Learned estimates of DFT results for materials that may not exist:

Compound; Symmetry; Method; Electron effective mass [m_0]
BaCr2O4; Pmmn; ML-r²SCAN+U; 1.58
VMn2Br3Cl3; Pmm2, #25; ML-r²SCAN+U+rVV10; 3.3
SnLi2Cs2S4; P-1, #2; ML-r²SCAN+rVV10; 0.54
La3O4F; Cmcm, #63; ML-r²SCAN; 0.73
SnPtCl6; R-3, #148; ML-r²SCAN+rVV10; 1.76
Tl2NpCl6; P21/c; ML-r²SCAN+rVV10; 20.3
C29H28O4; I-4, #82; ML-r²SCAN; 9.5
InMoO6; P2_1/c, #14; ML-r²SCAN+rVV10; 14.4